Approximate values from a learned model for possibly hypothetical materials (not calculations).

When orthorhombic Y6FeRh5 (space group Immm) is calculated with ML-r²SCAN, the lowest plasma frequency is 3.15 eV.
When tetragonal ScNiPdGe2 (space group I-4m2) is calculated with ML-r²SCAN, the lowest plasma frequency is 4.43 eV.
We ran ML-r²SCAN on triclinic Sc6Nb3C8 (space group P1) and found that its lowest plasma frequency is 1.81 eV.
We ran ML-r²SCAN on orthorhombic TaV5S2 (space group Immm) and found that its lowest plasma frequency is 2.70 eV.
When tetragonal La2Rh4AuAs3 (space group P-4m2) is calculated with ML-r²SCAN, the lowest plasma frequency is 2.15 eV.
When trigonal Ca3La2Y3Ge4 (space group P-3m1) is calculated with ML-r²SCAN, the lowest plasma frequency is 1.15 eV.
We ran ML-r²SCAN+rVV10 on hexagonal Mg2Cu2SbAs (space group P-6m2) and found that its lowest plasma frequency is 1.72 eV.
When hexagonal La6CuAs2 (space group P-62m) is calculated with ML-r²SCAN+rVV10, the lowest plasma frequency is 1.82 eV.
We ran ML-r²SCAN on orthorhombic Mn2Co (space group Cmcm) and found that its lowest plasma frequency is 1.80 eV.
When tetragonal Hf3ScGeIr2 (space group I-42m) is calculated with ML-r²SCAN, the lowest plasma frequency is 2.20 eV.
We ran ML-r²SCAN on monoclinic LaMg3P2 (space group C2/m) and found that its lowest plasma frequency is 1.33 eV.
We ran ML-r²SCAN on tetragonal NiCu8 (space group I4/mmm) and found that its lowest plasma frequency is 6.55 eV.
When ScMoAu14 (space group P4/mmm) is calculated with ML-r²SCAN, the lowest plasma frequency is 4.04 eV.
When orthorhombic CuPb5Sn2 (space group Immm) is calculated with ML-r²SCAN, the lowest plasma frequency is 5.23 eV.
We ran ML-r²SCAN on monoclinic Pt5PdZn6 (space group P2/m) and found that its lowest plasma frequency is 6.07 eV.
When orthorhombic Sr2IrPtN2 (space group Pmmm) is calculated with ML-r²SCAN, the lowest plasma frequency is 1.32 eV.